| Crystal | Symmetry | System | Theory | Remark | Result |
|---|---|---|---|---|---|
| SnSe2 | P-3m1, No. 164 | Ga substitutional on Sn | ML-HSE06 hybrid DFT | further charges may be stable | acceptor level (0/-) above E_v 0.47 eV |
| Ba2As7Br | P21/m, No. 11 | (121) face, from the bulk band edges | ML-r2SCAN+rVV10 | - | ionization potential 4.56 eV |
| Mo3P4O16 | P21/c, No. 14 | - | ML-r2SCAN+U | - | predicted energy gap 1.55 eV |
| amorphous gallium scandium oxide (Sc/(Ga+Sc) = 0.07) | - | - | ML-r2SCAN meta-GGA | a learned potential made the glass | form. energy -2.33 eV per atom |